Estimated by a model fitted to DFT

{"formula": "ceria (CeO2)", "case": "vanadium interstitial next to Ta on the Ce site", "xc": "surrogate HSE06", "remark": "shallow levels aren't counted", "ε(2+/3+) − E_v [eV]": 2.37}